Predictions of a model fitted to DFT for real and hypothetical materials (not calculations)

With ML-DFT (r2SCAN), we obtain for WBa₃O₃ in Cmcm (remark: without LO-TO splitting) an ω_max(Γ) of 518 1/cm.
With ML-r²SCANh, we obtain for Al₂GaZnKP₄ in P3m1 (remark: without LO-TO splitting) an ω_max(Γ) of 453 1/cm.
With ML-DFT (r2SCAN), we obtain for Al₄SrO₇ in Pnma (remark: without LO-TO splitting) an ω_max(Γ) of 985 1/cm.
Calculations on Na₃ScP₂O₈ in C2/m with ML-hybrid DFT (HSE06) (remark: without LO-TO splitting) yield an ω_max(Γ) of 1178 1/cm.
Calculations on CsZrTiNbO7 in P-1 with ML-DFT (r2SCAN) (remark: without LO-TO splitting) yield an ω_max(Γ) of 884 1/cm.
Calculations on Gd₂SO₆ in P1̄ with ML-DFT (r2SCAN) (remark: without LO-TO splitting) yield an ω_max(Γ) of 1091 1/cm.
With ML-DFT (r2SCAN), we obtain for Dy2Co(SO4)2(TeO3)2 in P-1 (remark: without LO-TO splitting) an ω_max(Γ) of 1177 1/cm.
With ML-DFT (r2SCAN), we obtain for Si₃H₄ in P2₁/m (remark: without LO-TO splitting) an ω_max(Γ) of 2044 1/cm.
Calculations on TmLuO₄ in P1̄ with ML-DFT (r2SCAN) (remark: without LO-TO splitting) yield an ω_max(Γ) of 895 1/cm.
Calculations on Rh₄Nb₄SrO₆ in Imm2 with ML-DFT (r2SCAN) (remark: without LO-TO splitting) yield an ω_max(Γ) of 664 1/cm.
Calculations on Pd₂Bi₁₀InNd₃Se₄S₁₈ in P2₁2₁2₁ with ML-r²SCAN+rVV10 (remark: without LO-TO splitting) yield an ω_max(Γ) of 336 1/cm.
With ML-r²SCAN+U, we obtain for MgGe₂O₅ in Pnma (remark: without LO-TO splitting) an ω_max(Γ) of 974 1/cm.
With ML-r²SCAN+U+rVV10, we obtain for Mn4GeO4(TeO3)Cl2 in P21/m (remark: without LO-TO splitting) an ω_max(Γ) of 828 1/cm.
Calculations on TaBa₇Si₂N₉ in P2₁/m with ML-DFT (r2SCAN) (remark: without LO-TO splitting) yield an ω_max(Γ) of 890 1/cm.
Calculations on Pb₂Zr₂LaCsSeO₉ in Pc with ML-DFT (r2SCAN) (remark: without LO-TO splitting) yield an ω_max(Γ) of 750 1/cm.
With ML-DFT (r2SCAN), we obtain for CaGeAlF6 in P312 (remark: without LO-TO splitting) an ω_max(Γ) of 564 1/cm.